| Formula | Symmetry | Functional | Result |
|---|---|---|---|
| SrCdHf2O6 | Pmc21 | ML-r²SCAN | m<sub>e</sub>* 0.45 m_e |
| Fm-3m KI(110) on P42/mnm ZnF2(100) | - | ML-r2SCAN+rVV10 with HSE06 band edges | valence band discontinuity ΔE<sub>v</sub> (positive if higher in KI) 2.82 eV |